Properties predicted by machine learning (not simulated directly)

ML-r²SCAN+rVV10 run on C7H10BrNO4S in P-1 finished: Poisson ratio = 0.309
ML-r²SCAN+rVV10 run on zinc-blende ZnTe(110)/orthorhombic BaZnOS(010) finished: shortest distance across = 2.47 Å
ML-r²SCAN+U run on monoclinic MgCo2Nb2O8 in P21 finished: magnetisation = 0.001 T
ML-r²SCAN run on Ni40IrTe32 in Pm finished: magnetisation = 0.014 T
ML-r²SCAN+rVV10 run on monoclinic Ca6AsPF6 in C2, at 300 K finished: four phonon percent of heat carrying phonons scattering = 14.8
ML-r²SCAN run on monoclinic Ca3Ir2Cu4 in C2/m finished: states at the Fermi level = 0.372 per eV per atom
ML-r²SCAN run on orthorhombic YScAl8Pt5Rh in Immm finished: daylight through a 10 nm film = 32.7 %
ML-r²SCAN, against HSE06's band edges run on SrHg3Ti4O12 in R-3, interstitial H finished: defect's deepest level, from the nearer band edge = 0.270 eV
ML-r²SCAN+rVV10 run on Sr2Cu2Al in R-3m finished: hydrostatic bulk modulus = 26 GPa
ML-r²SCAN shifted to the HSE06 gap run on LiY4PdO8 in R3m finished: birefringence at 589 nm = 0.218
ML-r²SCAN+U run on cubic Gd2Sb2O7 in Fd-3m finished: hydrostatic bulk modulus = 164 GPa
ML-r²SCAN+U run on monoclinic Ca3LaMn4O12 in Pm finished: magnetic moment = 0.633 μB/atom